Estimates from a network trained on simulations for possibly hypothetical materials:

* orthorhombic Al8Rh9Cu3Co4 [Pmma, orthorhombic]: ML-r2SCAN meta-GGA net magnetization 0.263 T
* Mn6Ge2CN [P4/mmm]: ML-r2SCAN meta-GGA net magnetization 0.069 T
* monoclinic AlMo2B3O9 [C2/c, monoclinic]: ML-r2SCAN+U net magnetization 0.002 T
* hexagonal Co3Pd3GeAs2 [P-62m, hexagonal]: ML-r2SCAN meta-GGA net magnetization 0.056 T